ML estimates for possibly hypothetical materials (not first-principles results).

Fr₂PtS₂ in Immm by ML-r2SCAN+rVV10 -> me* along c 4.7 m₀
CaLu8MgO14 in Pmn21 by ML-r²SCAN -> me* along c 0.53 m₀
MgO2 in P-3m1 by ML-r2SCAN+U+rVV10 -> me* along c 1.91 m₀
K2MgH3F in Immm by ML-r²SCAN -> me* along c 0.97 m₀